# Learned estimates of DFT results for known or invented materials (not simulated directly)

[ML-r2SCAN] ordered Mg0.5Zn0.5SO4 (space group P21/c): effective mass of a hole (m*h) = 3.7 m₀
[ML-r2SCAN] cesium thallium gold oxide Cs2TlAuO4 (space group Amm2): effective mass of a hole (m*h) = 3.4 m₀
[ML-r²SCAN+U+rVV10] Mg2FeI6 (space group C2/m): effective mass of a hole (m*h) = 2.05 m₀
[ML-r2SCAN] Rb3CsAg2Cl6 (space group Fmmm): effective mass of a hole (m*h) = 3.7 m₀
[ML-r²SCAN+rVV10] sodium osmium bromide Na2OsBr6 (space group I4/mmm): effective mass of a hole (m*h) = 2.18 m₀
[ML-r2SCAN] SnGeVO6 (space group P42nm): effective mass of a hole (m*h) = 10.0 m₀
[ML-r²SCAN+rVV10] RbCrSb2Se4S3 (space group C2): effective mass of a hole (m*h) = 2.55 m₀
[ML-r²SCAN+rVV10] BaSb4Se7 (space group P-3m1): effective mass of a hole (m*h) = 0.43 m₀